Estimates, from a fitted model

ML-estimated enthalpy of formation [eV/at.]:
K4TeO5 = -1.74
Mn23La6 = -0.07
LuTeBr = -1.72
Ba2SiBr8 = -1.91
Cu3PSe3 = -0.21
InCl3 = -1.40
ScO12 = -0.50
Pd2Cu3 (P4/nmm) = -0.13